A fitted model's guesses for materials that may not exist (not simulated directly):

orthorhombic K5AgO2Cl2 in Ima2, no. 46 / ML-r²SCAN and r²SCAN+rVV10 / ε(0) 6.5
Li2ThN2 in P-3m1 / ML-r²SCAN / ε(0) 26
Sr3Nb2Cu3O4F14 in Pm / ML-r²SCAN and HSE06 / ε(0) 13
monoclinic BaSrCdP2 in P21/c, no. 14 / ML-r²SCAN and r²SCAN+rVV10 / ε(0) 18